## Sr4TaPO8 (Cmmm, #65)
ML-hybrid DFT (HSE06) results
electronic permittivity: 3.8

## barium zirconium borate (R-3, #148)
ML-DFT (r2SCAN) results
electronic permittivity: 3.2

## RbLi6TaBi2O9 (P-1, #2)
ML-hybrid DFT (HSE06) results
electronic permittivity: 3.5

## ferrosoferric oxide (I41/amd, #141)
ML-r²SCAN+U and HSE06 results
electronic permittivity: 5.7

## C8H10Ag2N6O4S (C2/c, #15)
ML-hybrid DFT (HSE06) results
electronic permittivity: 3.0

## Sb3P2PbAuO14 (P-3m1, #164)
ML-hybrid DFT (HSE06) results
electronic permittivity: 3.5

## BaCa6O(AsO4)4 (R-3m)
ML-hybrid DFT (HSE06) results
electronic permittivity: 3.0

## Nd3SmPa4O16 (P-4m2, #115)
ML-DFT (r2SCAN) results
electronic permittivity by r2SCAN: 5.0

## Sr6N3H2I (P-3m1, #164)
ML-DFT (r2SCAN) results
electronic permittivity by r2SCAN: 5.0

## Pr(SO4)(OH) (P21/c)
ML-hybrid DFT (HSE06) results
electronic permittivity: 2.9

## TiCO3 (R3c)
ML-HSE06, on the structure from r²SCAN+U results
electronic permittivity: 4.5

## CrBiF10 (P21/c)
ML-r²SCAN+U+rVV10 and HSE06 results
electronic permittivity: 2.6